compound	space group	functional	estimated E_gap [eV]
KFr₃Se₂S₄O₄	P-3m1	ML-HSE06	3.6
Be₂AuTi₂	P4/mbm	ML-HSE06	0.0